Properties predicted by machine learning for possibly hypothetical materials:

ML-r2SCAN run on YbCuAl (P-62m) finished: C33 = 102 GPa
ML-r2SCAN run on CoCu8Ag (R3m), (01-15) surface finished: isotropic surface stress f (tensile positive) = 1.64 N/m
ML-r2SCAN run on Na2Ru2Ge2B (R-3) finished: minimum plasma frequency = 1.60 eV
ML-r2SCAN run on Sm3Nb4Co6Rh3O24 (C2/m) finished: atomic volume = 11.4 Å³ per atom